Machine-learning estimates, not calculations

ML-r²SCAN+rVV10 predicts that the CoGa (110)/Cu₂CdSiS₄ (010) interface (remark: this method failed a lab check: work of separation) has an interfacial work of separation of 1.04 J m-2.
ML-r²SCAN+rVV10 predicts that the NiS (112̄0)/Hf₂N₂S (011̄1) interface (remark: this method failed a lab check: work of separation) has an interfacial work of separation of 0.74 J m-2.
ML-r²SCAN+rVV10 gives the CuBSe₂ (110)/MgBe₂N₂ (101̄1) interface an interfacial work of separation of 0.44 J m-2.
ML-r²SCAN+rVV10 gives the CaF₂ (111)/Sr₂PdO₃ (101) interface an interfacial work of separation of 0.79 J m-2.
ML-r²SCAN+rVV10 predicts that the CaAg (111)/MgCN₂ (011̄2) interface (remark: this method failed a lab check: work of separation) has an interfacial work of separation of 0.62 J m-2.
ML-r²SCAN+rVV10 predicts that P4/mmm Sr2Nb5O9(001) on Cmcm CaAg(001) has an interfacial work of separation of 1.57 J m-2.
ML-r²SCAN+rVV10 gives the NaN₃ (011̄2)/InAs (110) interface an interfacial work of separation of 0.27 J m-2.
ML-r²SCAN+rVV10 predicts that the BaSnO₃ (110)/Sr₂GeSe₄ (010) interface has an interfacial work of separation of 1.18 J m-2.
ML-r²SCAN+rVV10 predicts that the Zn (101̄0)/RbSmO₂ (0001) interface (remark: this method failed a lab check: work of separation) has an interfacial work of separation of 0.39 J m-2.
ML-r²SCAN+rVV10 gives the PdS (101)/Ca₃PN (110) interface an interfacial work of separation of 2.02 J m-2.
ML-r²SCAN+rVV10 gives Fm-3m Ir(110) on Pm-3m ScAl3(110) an interfacial work of separation of 5.25 J m-2.
ML-r²SCAN+rVV10 predicts that the cubic La (100)/SrTiN₂ (001) interface (remark: this method failed a lab check: work of separation) has an interfacial work of separation of 1.47 J m-2.
ML-r²SCAN+rVV10 gives Pnma Pt2Ge3(001) on Pm-3m RbAu(110) (remark: this method failed a lab check: work of separation) an interfacial work of separation of 1.09 J m-2.
ML-r²SCAN+rVV10 predicts that the Ni₃P (101)/CsS (010) interface (remark: this method failed a lab check: work of separation) has an interfacial work of separation of 1.26 J m-2.
ML-r²SCAN+rVV10 predicts that the ZrNi₃ (0001)/Pt₅Se₄ (001) interface has an interfacial work of separation of 2.57 J m-2.
ML-r²SCAN+rVV10 gives the PrCd (110)/cubic TaN (100) interface an interfacial work of separation of 1.87 J m-2.